Surrogate-model predictions for real and hypothetical materials (not simulated directly)

formula, space group, functional, result
tetragonal SrPd₈P₄, "I4/m, no. 87", ML-r2SCAN, elastic constant C66 31.3 GPa
triclinic CsRb₃Te₂(110) surface, "P1̄, no. 2", ML-r2SCAN+rVV10, filled surface-state position with respect to the VB maximum 0.244 eV
Cs₂Se₃ (010) [Cmc2₁] on LuPd (110) [Pm3̄m], -, ML-r2SCAN+rVV10, shortest distance across the interface 2.66 Å
orthorhombic Ba₄CoP₈, "Pmm2, no. 25", ML-r2SCAN, ħω of the lowest plasmon 12.9 eV